amorphous HfO2/Pd interface, with 4.5 O/nm² at the interface / ML-r²SCAN (remark: a learned potential made the glass) / unrelaxed work of separation: 1.99 J/m²
monoclinic lithium gallium nitride Li3GaN2 (P21/c), Li self-interstitial (Li_i), in the growth that favours it most / ML-r2SCAN with HSE06 band edges (remark: further charges may be stable) / formation energy with Fermi level in mid gap: 1.18 eV
Ag(100)/TbHg(110) stack / ML-r2SCAN+rVV10 (remark: this method failed a lab check) / work of separation: 2.16 J/m²
tetragonal TiVMo6 intermetallic (P4/mmm), (110) slab / ML-r²SCAN / work function: 4.45 eV